a-Sc₁₄.₄Ta₁₃.₄Hf₅.₇O₆₆.₅ by ML-r2SCAN with HSE06's shift (remark: a learned potential made the glass; this method failed a lab check) -> predicted Tauc gap 4.9 eV
amorphous Sc75Hf14Si11 oxide by ML-r2SCAN with HSE06's shift (remark: a learned potential made the glass; this method failed a lab check) -> predicted Tauc gap 5.5 eV
amorphous germanium-antimony-selenium (33 at.% Ge, 23 at.% Sb and 44 at.% Se) by ML-r2SCAN with HSE06's shift (remark: a learned potential made the glass; this method failed a lab check) -> predicted Tauc gap 0.7 eV
a-Si₂₁.₉Ga₁₅.₂O₅₅.₃N₇.₅ by ML-r2SCAN with HSE06's shift (remark: a learned potential made the glass; this method failed a lab check) -> predicted Tauc gap 4.6 eV
a-Si₂₆.₉Na₈.₄Ba₁.₉In₁.₂O₆₁.₆ by ML-r2SCAN with HSE06's shift (remark: a learned potential made the glass; this method failed a lab check) -> predicted Tauc gap 5.6 eV
a-Sr₂₃.₆Ta₁₅.₁O₆₁.₃ by ML-r2SCAN with HSE06's shift (remark: a learned potential made the glass; this method failed a lab check) -> predicted Tauc gap 5.2 eV
amorphous Ti59Zr41 oxide by ML-r2SCAN with HSE06's shift (remark: a learned potential made the glass; this method failed a lab check) -> predicted Tauc gap 4.2 eV
amorphous Ga52Al42Cu6 oxide by ML-r2SCAN with HSE06's shift (remark: a learned potential made the glass; this method failed a lab check) -> predicted Tauc gap 3.8 eV
a-Al₂₁Zr₈.₈Y₈.₄O₆₁.₈ by ML-r2SCAN with HSE06's shift (remark: a learned potential made the glass; this method failed a lab check) -> predicted Tauc gap 5.6 eV
amorphous tin-arsenic-antimony-phosphorus (29 at.% Sn, 27 at.% As, 34 at.% Sb and 10 at.% P) by ML-r2SCAN with HSE06's shift (remark: a learned potential made the glass; this method failed a lab check) -> predicted Tauc gap 0.3 eV
a-Ti₂₇.₄Zn₄.₁Ta₂.₇O₆₅.₈ by ML-r2SCAN with HSE06's shift (remark: a learned potential made the glass; this method failed a lab check) -> predicted Tauc gap 4.0 eV
amorphous yttrium-silver-tellurium-selenium (28 at.% Y, 11 at.% Ag, 26 at.% Te and 35 at.% Se) by ML-r2SCAN with HSE06's shift (remark: a learned potential made the glass; this method failed a lab check) -> predicted Tauc gap 1.6 eV
a-Al₂₃.₉Si₁₃.₄O₆₂.₇ by ML-r2SCAN with HSE06's shift (remark: a learned potential made the glass; this method failed a lab check) -> predicted Tauc gap 6.0 eV
a-In₁₄.₇Sn₁₂.₁Ga₅.₉Hf₄O₆₃.₂ by ML-r2SCAN with HSE06's shift (remark: a learned potential made the glass; this method failed a lab check) -> predicted Tauc gap 2.6 eV
amorphous Si73H20Mg7 oxide by ML-r2SCAN with HSE06's shift (remark: a learned potential made the glass; this method failed a lab check) -> predicted Tauc gap 7.2 eV
a-Si₁₇.₆B₁₂.₈Zn₉.₆O₅₂.₂N₇.₈ by ML-r2SCAN with HSE06's shift (remark: a learned potential made the glass; this method failed a lab check) -> predicted Tauc gap 5.0 eV